Sr-terminated SrSnO3 (010)/Pd (001) interface by ML-r2SCAN+rVV10 with HSE06 band edges => electron injection barrier 1.00 eV
KThSe2F (P21/m), F hopping between interstitial positions, ion charge: -1, path: the easiest by ML-HSE06 on a learned potential's paths => migration barrier 0.49 eV
Zr2AlIn2Au (P42/mmc) by ML-r²SCAN => free-carrier plasma frequency 3.37 eV
Sn7Ge8Te14Se2 (P21) by ML-r2SCANh => static k value 90
9R-caesium nickel fluoride(10-11) surface, from the bulk band edges by ML-r2SCAN+U => ionisation energy 6.19 eV
alpha-elemental chromium, isolated La impurity by ML-r²SCAN => solution energy E_sol (elemental solute reference) 4.81 eV
lutetium vanadate (I41/amd), F incorporated on the O sublattice, under the most favorable growth conditions for the defect by ML-r2SCAN with HSE06 band edges (remark: further charges may be stable) => defect formation energy at mid-gap -0.03 eV
monolayer GaS on VN(100) by ML-r2SCAN+rVV10 => work of separation without relaxation 0.49 J m-2
rhombohedral Bi2Se3 (0001) grown on trigonal SiO2 (10-10) by ML-r2SCAN+rVV10 (remark: this method failed a lab check) => W_sep 0.69 J m-2
Y2Ir3ZnGa4 (P-4m2) by ML-r²SCAN => free-carrier plasma frequency 4.37 eV
Ru in Au at 850 K by ML-r²SCAN => grain boundary segregation free energy -0.11 eV
film of TiPt8 on BeTe (110) by ML-r²SCAN => specific interface energy γ_i 0.47 J m-2
In0.5Ga0.5As/GaP0.0625Sb0.9375 on InP(001) by ML-HSE06+SOC (remark: this method failed a lab check) => valence band step from GaP0.0625Sb0.9375 to In0.5Ga0.5As -0.75 eV
CaSc9S3O25 (I4/m) by ML-r²SCAN => estimated band gap 0.00 eV
amorphous Hf39Al27Zr20Si14 oxide by ML-r2SCAN with HSE06's shift (remark: a learned potential made the glass; this method failed a lab check) => estimated band gap energy by the Tauc method 5.53 eV
La2Pt4Sn3Sb (P3) by ML-r²SCAN => estimated band gap 0.00 eV
monoclinic TaON (11-1)/monoclinic ZrS3 (001) by ML-r2SCAN+rVV10 with HSE06 band edges => valence band step from ZrS3 to TaON -0.27 eV
LiZn2AlS4 (I-4) by ML-r²SCAN => effective mass of electrons 0.29 m_0
monolayer SnS on a CoSi2 (110) electrode by ML-r2SCAN+rVV10 => work of separation without relaxation 1.46 J m-2
monolayer h-BN on a Ca2N electrode by ML-r2SCAN+rVV10 with HSE06 band edges (remark: this method failed a lab check) => electron injection barrier 1.95 eV
amorphous Si0.39W0.35Ti0.26O2.35 by ML-r2SCAN with HSE06's shift (remark: a learned potential made the glass; this method failed a lab check) => estimated band gap energy by the Tauc method 4.27 eV
zinc telluride, Zn self-interstitial by ML-HSE06 (remark: further charges may be stable) => charge-state transition level (+/0) referenced to the VBM 1.35 eV
Gd2FeTc3C4N2 (Amm2) by ML-r²SCAN => free-carrier plasma frequency 2.18 eV
amorphous La77Nb23 oxynitride with 7% N by ML-r²SCAN (remark: a learned potential made the glass) => static dielectric constant ε_0 25.6
Mo2PSe3 (P3m1), temperature: 300 K by ML-r2SCAN+rVV10 => lattice thermal conductivity κ_l in the absence of isotopic disorder 40 W/m·K
AuIrS4 (P2/m), (10-1) surface by ML-r²SCAN => ionisation energy 5.82 eV
Mo2Mn2Fe2Si5 (Ibam) by ML-r²SCAN => estimated band gap 0.00 eV
Hg2Hf2Zr2N3 (P-3m1), neutral missing Hf atom, hafnium-rich environment by ML-r²SCAN => E_f 3.54 eV
I-42d CuAlTe2(001) on R3m ZrCl2(0001) by ML-r2SCAN+rVV10 with HSE06 band edges => valence band step from ZrCl2 to CuAlTe2 -1.08 eV
Sr2La4Mg12Ru3Au3 (P4/mmm) by ML-r²SCAN => K_0 47.8 GPa
ordered ZrAgSn0.5Ge0.5Pd (I-4m2) by ML-r²SCAN => G-modulus 38.0 GPa
Sc3ReN4 (Pm-3m) by ML-PBEsol => room-temperature resistivity 25.5 μΩ-cm